Estimates from a network trained on simulations (not simulated directly):

According to ML-r2SCAN with HSE06 band edges, the Al_B defect in RaSr2B6S12 [P-3, no. 147] (remark: further charges may be stable) has a donor level (+1/0) above E_v of 0.55 eV.
At the ML-r2SCAN+U level, the Bi6Mg16O25 (101) surface [C2/m, no. 12] shows a specific surface energy of 0.77 J m⁻².
According to ML-r2SCAN+rVV10, Cu3Au(111) on top of MgF2(101) (remark: this method failed a lab check) has a work of separation (WoS) of 0.49 J m⁻².
At the ML-r2SCAN+rVV10 with HSE06 band edges level, trigonal Sm2O2S(01-11)/cubic Ge(110) (remark: 4f levels left out) shows a valence band lineup (film measured from the substrate) of -2.53 eV.
According to ML-DFT-r2SCAN, a-Bi0.51Ba0.49O1.255 (remark: a learned potential made the glass) has a static relative permittivity of 16.5.
According to ML-r2SCAN+rVV10, amorphous Si76Pt24 at 2.589 g/cm³ (remark: a learned potential made the glass) has a ΔE_f of -0.10 eV atom⁻¹.
According to ML-DFT-r2SCAN, the Ba3Ir4In4 (100) surface [I-43m, no. 217] has a NH2 adsorption energy (r2SCAN) of -0.85 eV.
According to ML-r2SCAN+rVV10 with HSE06 band edges, monolayer GeSe on Pd(100) (remark: this method failed a lab check) has a Schottky barrier height for electrons of 0.84 eV.